Surrogate-model predictions

With estimated HSE06, we obtain for Fe in interstitial configuration [0] in HfO2 (P21/c) (monoclinic) a migration barrier of 2.33 eV.